# Estimates from a network trained on simulations for known or invented materials (not simulated directly)

With ML-r²SCAN, we obtain for a Pd3Pb contact on InAs(110) a specific interface energy γ_i of 0.27 J/m^2. With ML-r²SCAN, we obtain for amorphous SiO2/HfO2 with an oxide layer of 50% Bi and 50% Yb (remark: a learned potential made the glass; this method failed a lab check; the HfO2 is largely crystalline) a threshold-voltage change (ΔV_TH) of -0.540 V. Calculations on a dilute Ir dopant in hafnium in P63/mmc, no. 194 with ML-r²SCAN yield an enthalpy of solution from the pure element of -0.38 eV. With ML-HSE, we obtain for Y on C's site in SiC in P3m1 (remark: further charges may be stable) a transition level ε(+/0) measured from the VBM of 1.65 eV.